## monolayer MoSi2N4 on Ti3C2Cl2
ML-r2SCAN+rVV10 results
unrelaxed W_sep: 0.29 J/m²

## monolayer GaS on ZrC(100)
ML-r2SCAN+rVV10 results
unrelaxed W_sep: 0.50 J/m²

## 1L-WSe₂/W(100)
ML-r2SCAN+rVV10 results
unrelaxed W_sep: 1.60 J/m²

## 1L-MoSe₂/PdBi₂
ML-r2SCAN+rVV10 results
unrelaxed W_sep: 0.36 J/m²